Machine-learning estimates, not calculations

formula, symmetry, case, method, result
SiC, P63mc, "N substituting C and migrating via a C vacancy carrying total charge -3, 4H", surrogate r2SCAN, migration barrier 3.86 eV
monoclinic HfO2, P21/c, Cd on Hf's site next to interstitial Be, ML-predicted HSE06, "complex binding energy, Cd_Hf(-1) + Be_i(+2) → Cd_Hf–Be_i(+1) 1.13 eV"
wurtzite GaN, P63mc, 1NN complex of F at an interstitial site with a vacant N site, ML-estimated HSE06, pair binding energy (v_N(+1) + F_i(+1) → v_N–F_i(+2)) 2.65 eV